Properties predicted by machine learning for known or invented materials (not calculations)

Sc2Cu4P5 (scandium copper phosphide) (space group I4/mmm); ML-DFT (r2SCAN) (remark: probably metallic, and in good metals electrons carry most of the heat); glass limit of κ_lat 1.2 W/m-K
AlBr2 (aluminum bromide) (space group Pnna); ML-r2SCAN+rVV10 shifted to the HSE06 gap; direct absorption onset at α = 1 μm⁻¹ 4.2 eV
Cu5Ga5Ra4Ba6F45 (space group P21); ML-r2SCAN shifted to the HSE06 gap; V_d 92
a-Ta0.68Hf0.16Si0.1Ti0.06O2.34; ML-r2SCAN+rVV10 (remark: a learned potential made the glass); mean cation coordination number 5.5